Estimates, from a fitted model

Fe3P0.22S0.78 has an ML-estimated bulk modulus of 100 gigapascals at room temperature.
GeH2 has an ML-estimated bulk modulus of 9 gigapascals at room temperature.